Rough figures, taken from calculations and perturbed at random.

The transition level above valence band (+4/+3) for a complex of a N-for-O substitution and an Al-for-Si substitution in zirconium silicate (I41/amd, no. 141) (remark: Al_Si–N_O(+4) has rearranged away from the named sites), according to approximate PBE0, is 2.0 eV.
For a complex of a La-for-Zr substitution and a C-for-O substitution in monoclinic zirconia (remark: the host may rearrange around C_O–La_Zr(+5); C_O–La_Zr(+5) may not be converged), approximate HSE06 hybrid DFT gives the transition level above valence band (+5/+3) as 2.00 eV.
This section concerns C on O's site next to Y on Zr's site in monoclinic ZrO2 (P21/c), whose transition level above valence band (-1/-3) in approximate PBE0 is 3.6 eV.
[approximate HSE06 hybrid DFT] The transition level above valence band (+1/0) for a complex of a Li-for-Ga substitution and a Ge-for-Ga substitution in wurtzite gallium nitride is about 0.21 eV.
Approximate r2SCAN meta-GGA transition level above valence band (+5/+3) for a complex of a C-for-N substitution and a B-for-Al substitution in wurtzite aluminum nitride (P63mc, no. 186) (remark: B_Al–C_N(+5) has rearranged away from the named sites; B_Al–C_N(+5) may not be converged; B_Al–C_N(+3) has rearranged away from the named sites): -0.06 eV.
Checked the approximate r2SCAN meta-GGA transition level above valence band (0/-1) for a Mg substitutional in cubic diamond (carbon) and got 1.37 eV.
The approximate HSE06 hybrid DFT functional places the transition level above valence band (+1/0) for a complex of a P-for-Si substitution and a C-for-Si substitution in zinc blende Si0.5Ge0.5 (chemically ordered alloy) (remark: C_Si–P_Si(+1) can rearrange into a lower defect; C_Si–P_Si(0) can rearrange into a lower defect; at or just beyond a band edge in HSE06) at 0.97 eV.
Modelling a complex of a Zr-for-Sc substitution and a F-for-O substitution in cubic scandium oxide with approximate r2SCAN meta-GGA, one finds that the transition level above valence band (-1/-2) is 4.52 eV.
In approximate r2SCAN meta-GGA, the transition level above valence band (-1/-2) associated with a complex of an As-site vacancy and an In-for-Ga substitution in zinc blende gallium arsenide is about 1.34 eV.
For reference, the approximate HSE06 hybrid DFT transition level above valence band (+1/0) for Al on Zr's site next to Al on Zr's site in monoclinic ZrO2 (P21/c) (remark: the host may rearrange around Al_Zr–Al_Zr(+1); a lower state of Al_Zr–Al_Zr(+1) may be missing) is 1.40 eV.
If approximate PBE0 is used for a complex of a Ti-for-Hf substitution and a C-for-O substitution in ferroelectric orthorhombic hafnium oxide, the resulting transition level above valence band (-2/-3) is 5.56 eV.
System: a complex of a Ni interstitial and an As substitutional in silicon-I (remark: As_Si–Ni_i(0) is lower with its parts further apart); functional: approximate HSE06 hybrid DFT; transition level above valence band (+1/0): 1.15 eV.
The approximate PBE0 data give the transition level above valence band (+1/0) for a complex of a H interstitial and a Mg-for-Ga substitution in beta-gallium oxide (C2/m, no. 12) as about 1.3 eV.
